These calculated values have been blurred a little, so none is exact.

For Si on Zr's site next to Ti on Zr's site in monoclinic ZrO2 (P21/c), we find the approximate HSE06 association energy for neutral pair from neutral constituents (energy released on pairing) to be 0.4 eV.
Approximate r²SCAN+rVV10 predicts the work of separation W_sep for Ir(001)/Sb2O3(100) (valentinite structure) (remark: this method failed a lab check: a work of adhesion's change between two substrates) to be about 1.24 J m-2.
Our approximate PBE0 estimate of the association energy for (Ta_Zr-H_i)•• formed from Ta_Zr• + H_i• (energy released on pairing) for the Ta_Zr–H_i complex in baddeleyite (zirconia) is 0.06 eV.
The approximate r2SCAN prediction for the association energy for (Al_C-C_i)′′ formed from Al_C′ + C_i′ (energy released on pairing) of the Al_C–C_i complex in cubic diamond (carbon) is 1.85 eV.
For the Cd impurity in Pd at T = 650 K, the free energy of grain boundary segregation at the approximate r2SCAN level of theory is -0.2 eV.
Property: work of separation W_sep; system: Co2AlSi2(01-11) (P-3m1) on top of GeSb2Te4(0001) (R-3m) (remark: this method failed a lab check: work of separation); approximate r²SCAN+rVV10 value: 0.6 J m-2.
Within the approximate r2SCAN approximation, the three-dimensional migration energy for diffusion of interstitial Sn in magnesium oxide (MgO) (q=+2) takes the value about 2.2 eV.
In the approximate HSE06 description of Pt on Si's site next to interstitial C in diamond cubic Si (Fd-3m) (remark: Pt_Si–C_i(0) can rearrange into a lower defect; the host may rearrange around Pt_Si–C_i(0); Pt_Si–C_i can rearrange into a lower defect), the association energy for neutral pair from neutral constituents (energy released on pairing) is 1.52 eV.
Based on approximate r2SCAN, the trap level Et − Ev (+1/-1) for S on O's site next to interstitial H in monoclinic HfO2 (P21/c) (remark: a level of S_O–H_i may be missing) is estimated at about 2.97 eV.
If approximate r²SCAN+rVV10 with HSE06 band edges is used for ZrS2(0001) (P-3m1) on TbVO4(100) (I4_1/amd) (remark: 4f levels left out), the resulting valence band discontinuity ΔEv (positive if higher in ZrS2) is about 1.73 eV.
In the case of SrTiO3/BaTiO3 on KTaO3(001) (remark: this method failed a lab check: barrier for electrons), the conduction band discontinuity ΔEc (positive if higher in BaTiO3) from approximate dielectric-dependent hybrid + spin-orbit coupling is about -0.05 eV.
For substitutional N on the As or P site at the In0.5Ga0.5As/InP(001) heterointerface (1.43 x 10^14 cm^-2), approximate HSE06 gives the impurity segregation energy (interface minus bulk In0.5Ga0.5As) as about -0.10 eV.
The impurity segregation energy (interface minus bulk Al0.5Ga0.5As) for Mn in place of Al or Ga at the interface of Al0.5Ga0.5As on GaAs(001) (1.56×10¹⁴ per cm²), according to approximate r2SCAN, is about 0.0 eV.
Question: For C on O's site next to W on Hf's site in monoclinic HfO2 (P21/c) (remark: some electrons of C_O–W_Hf(-4) may be the host's own; C_O–W_Hf can rearrange into a lower defect), what is the trap depth Ec − Et (-3/-4) in approximate HSE06? Answer: 0.09 eV.
For the Be_In–H_i complex in indium phosphide (InP), the association energy for neutral pair from neutral constituents (energy released on pairing) expected from approximate HSE06 is about 2.63 eV.
For the work of separation W_sep of SrTe(100) (Fm-3m) on top of YOF(0001) (R-3m), approximate r²SCAN+rVV10 yields 0.80 J m-2.
The table lists the approximate r2SCAN trap level Et − Ev (+2/+1) for Ti on Mg's site next to a vacancy of O in MgO (Fm-3m) as about 3.1 eV.
In the case of a vacancy of O next to interstitial H in β-Ga2O3 (C2/m), the metastable trap depth Ec − Et (+3/+2) from approximate HSE06 is about 1.40 eV.
